Source of all values: a machine-learned model estimating the named method's output, not calculations or measurements. Some random noise has been added.

With surrogate HSE06, the neutral complex binding energy for the Al_i defect and the Ca_Al substitutional defect side by side in AlAs is 2.70 eV.
If you need the relaxed work of adhesion for Ag(111) deposited over 7.5e14 atoms/cm² of C on Fe2P-type Pd2Si(11-21) (remark: this method has passed no lab check, and failed one on pairs that react), surrogate r2SCAN+rVV10 gives 1.9 J/m2.
Surrogate HSE06 puts the defect binding energy (pair and separate parts all uncharged, positive means bound) for substitutional Cu on the Si site paired with Be substituting for Zr at nearest-neighbour distance in zircon, ZrSiO4 at 0.8 eV.
The binding energy (cost of moving the two defects far apart, all species neutral) obtained with surrogate HSE06 for substitutional Ca on the B site next to one vanadium atom in an interstitial position in bulk hexagonal BN is 6.3 eV.
Question: For the Y5Sn3 (relaxed from COD 1527516)/Si(001) interface with C on a host lattice site (remark: an idealized interface), what is the energy of segregation (dopant at the optimal interface site minus dopant in the semiconductor) in surrogate r2SCAN? Answer: -1.72 eV.
With the surrogate r2SCAN functional, the segregation energy for a single Sb atom replacing Si sitting between the V2B3 film and the Si(001) surface (remark: an idealized interface) works out to -1.1 eV.
Method: surrogate r2SCAN; property: dopant segregation energy (best interface site relative to the semiconductor interior, negative if the interface is preferred); structure: the Re/Si(110) interface with an extra Au atom between lattice sites (remark: an idealized interface); value: about -2.2 eV.
Turning to the nearest-neighbour configuration of Zr on the Ga sublattice and one Zn atom in an interstitial position in InGaAs2 (P-4m2), the surrogate HSE06 neutral-pair binding energy amounts to 0.79 eV.
In surrogate HSE06, the defect-defect binding energy associated with the nearest-neighbour configuration of a single Al atom replacing Ge and one H atom in an interstitial position in germanium (remark: all defects neutral) is 1.7 eV.
Surrogate r2SCAN predicts the film-substrate work of separation (including relaxation, with the impurity remaining on the surface where it is more stable) for the Mo(110)/MnP-type PtSi(111) interface with F at a dose of 1.4e15 cm^-2 (remark: not checked against measurements) to be about 0.15 J/m².
For bulk 2H-MoS2 containing In substituting for Mo and Se on the S sublattice as nearest neighbours (remark: all defects neutral), we find the surrogate HSE06 pair binding energy to be 0.05 eV.
The surrogate r2SCAN number for the relaxed work of adhesion of Pd(001) on bixbyite-type Y2O3(110) with 3.8e14 atoms/cm² of Ti between them (remark: not checked against measurements) is 1.52 J/m².
With the surrogate r2SCAN functional, the segregation energy per atom (most stable interface position minus a position inside the semiconductor) for Zn at an interstitial site at the plane of contact between Ni3Si and Ge(110) (remark: an idealized interface) works out to -2.52 eV.
Based on surrogate HSE06, the neutral-state binding energy for a vacant Se site immediately neighbouring the Ni_Zn substitutional defect in zinc-blende ZnSe is estimated at 1.4 eV.
The table lists the surrogate r2SCAN interface segregation energy for one Ni atom in an interstitial position where Cr3Si (A15) meets SiGe(110) (remark: an idealized interface) as about -1.42 eV.
For a layer of Pt(001) on a substrate of Li-ended LiAlO2(101) (γ-LiAlO2 structure) with S at 2.4 atoms per nm² sandwiched between them (remark: not checked against measurements), the surrogate r2SCAN relaxed separation work is 0.4 J/m².
